ML estimates for materials that may not exist:

According to ML-HSE06 + SOC, the Al0.375Ga0.625As–ZnSe0.875Te0.125 heterointerface, pseudomorphic on ZnSe(001) (remark: this method failed a lab check) has a valence band offset ΔEv (positive if lower in ZnSe0.875Te0.125) of 0.47 eV.
At the ML-r²SCAN+rVV10 level, fcc Pd(111) grown on cubic GaN(110) (remark: this method failed a lab check) shows a work of separation of 2.39 J m⁻².
According to ML-r2SCAN, Mg4Cr4Se7 (P-42m) has a compression modulus of 53 GPa.
At the ML-r²SCAN+rVV10 level, a dilute Sn solute in Bi (C2/m) shows a solution energy relative to the elemental solute of 0.20 eV.
At the ML-RPBE level, a La5Y4Se(0 1 0) slab (Immm) shows an Ead of N using RPBE of -2.75 eV.
According to ML-r2SCAN, a NaCeOsH6(1 1 0) slab (F-43m) has an ionization energy of 3.54 eV.
At the ML-HSE06 level, Ca8IrAu2 (Cm) shows an estimated bandgap of 0.00 eV.
At the ML-r2SCAN level, Ni5Pt2Mg2 (C2/m) shows an ωp of 4.01 eV.
According to ML-r2SCAN, HgAs2O6 (P-31m) has an electronic contribution to the dielectric constant from r2SCAN of 4.34.
At the ML-r²SCAN with HSE06 band edges level, a vacant oxygen site in Ra3Sr4In2O14 (I4/mmm) (at the allowed chemical potentials that minimize its formation energy) (remark: further charges may be stable) shows a formation energy with the Fermi level at midgap of 0.27 eV.
According to ML-r²SCAN on a learned potential's paths, Se_i migration in MgGa4Se5 (R3m) (path: the easiest) has a migration barrier of 0.50 eV.
At the ML-r²SCANh level, FeTeO4 (P-1) shows a static dielectric constant κ of 15.1.